Please note that all values here are machine-learned estimates of the indicated method's results, not actual calculations or measurements. Some random noise has been added.

When interstitial B next to interstitial O in zinc-blende CdTe (F-43m) is treated with ML-hybrid DFT (HSE06), the E_bind (positive if bound) for neutral defects is about 4.2 eV.
Applied to a Co–Ti defect pair (Co$_{\mathrm{i}}$–Ti$_{\mathrm{i}}$) in bixbyite In$_{2}$O$_{3}$ (Ia-3), ML-hybrid DFT (HSE06) gives the binding energy (positive if they attract) (between neutral defects) as 0.87 eV.
System: V_O-Ba_La in hexagonal lanthanum oxide (P-3m1); functional: ML-hybrid DFT (HSE06); binding energy (positive if they attract) (between neutral defects): 3.96 eV.
Turning to the Cr_Ga–Mn_i complex in gallium monoarsenide, the ML-hybrid DFT (HSE06) binding energy (positive if they attract) (between neutral defects) amounts to 1.51 eV.
Method: ML-hybrid DFT (HSE06); property: binding energy of the complex for neutral pair from neutral constituents (positive if bound); structure: a pair made of a silicon-for-zinc substitution and a vacant zinc site in zinc-blende ZnS (#216); value: 5.3 eV.
Note that the ML-hybrid DFT (HSE06) binding energy (neutral pair from neutral constituents, energy cost of separating the pair) for tin replacing zinc adjacent to zirconium in an interstitial position (Sn_Zn–Zrᵢ) in zinc oxide (ZnO) is about -0.2 eV.
In this work, the E<sub>bind</sub> (> 0 is attractive) for neutral defects for Li<sub>i</sub>–Ru<sub>i</sub> in monoclinic ZrO<sub>2</sub> (P2<sub>1</sub>/c) at the ML-hybrid DFT (HSE06) level is 0.9 eV.
Checked the ML-hybrid DFT (HSE06) complex binding energy for neutral defects (isolated defects minus complex) for Al at the Si position paired with Fe in an interstitial position (Al_Si–Fe_i) in β-silicon nitride (P6_3/m) and got about 4.8 eV.
ML-hybrid DFT (HSE06) neutral-state binding energy for the Cr-on-W substitution directly beside one Te atom in place of a host Se atom in WSe2 monolayer: 0.2 eV.
Within the ML-hybrid DFT (HSE06) approximation, the binding energy (positive if they attract) (between neutral defects) for zinc-site chromium next to a zinc vacancy in cubic zinc sulfide takes the value 3.72 eV.
The table lists the ML-hybrid DFT (HSE06) binding energy (cost of moving the two defects far apart, all species neutral) for a pair of adjacent defects in WSe2 monolayer comprising Hf at a site normally held by W and the H adatom as 2.1 eV.
Entry for Sb on O's site next to interstitial Ag in Cu2O (Pn-3m): ML-hybrid DFT (HSE06) Eb (neutral pair from neutral constituents, positive = bound) = about 1.8 eV.
The ML-hybrid DFT (HSE06) result for the binding energy (isolated defects minus complex) for neutral pair from neutral constituents of the C_P-Sb_In complex in InP (indium monophosphide) is 1.5 eV.
Density functional theory with ML-hybrid DFT (HSE06) puts the association energy (neutral pair from neutral constituents, energy cost of separating the pair) for interstitial Fe next to interstitial Mo in 2H-WSe2 (P63/mmc) at 1.7 eV.
The ML-hybrid DFT (HSE06) functional places the binding energy (neutral defects, energy released on pairing) for Pd in an interstitial position adjacent to a substitutional P impurity at the Te site in zinc telluride (ZnTe) at 1.96 eV.
Here the binding energy of the complex (neutral defects, positive means attraction) for interstitial Mn adjacent to Bi on the N site (Mn_i–Bi_N) in 2H-AlN is given by ML-hybrid DFT (HSE06) as 0.7 eV.
The table lists the ML-hybrid DFT (HSE06) binding energy Eb for neutral pair from neutral constituents (energy released on pairing) for Ag on Ge's site next to interstitial Li in rutile GeO2 (P42/mnm) as 3.2 eV.
The ML-hybrid DFT (HSE06) functional places the pairing energy for neutral defects (> 0 is attractive) for the As-P pair (As<sub>Zn</sub>–P<sub>Se</sub>) in zinc-blende ZnSe at 2.75 eV.
